Machine-learning estimates, not calculations

compound & space group & case & functional & binding energy of the complex (energy cost of separating the pair) for (S$_{O}$–Cl$_{i}$)$^{•••••}$ formed from S$_{O}^{••••}$ + Cl$_{i}^{•}$ [eV] \\
\hline
cubic Sc$_2$O$_3$ & Ia-3, No. 206 & substitutional S on the O site adjacent to the Cl interstitial & ML-hybrid DFT (HSE06) & -0.3 \\